| Formula | Symmetry | Functional | Highest phonon frequency [cm-1] |
|---|---|---|---|
| LiSnO2 | P21/c | ML-r²SCAN | 713 |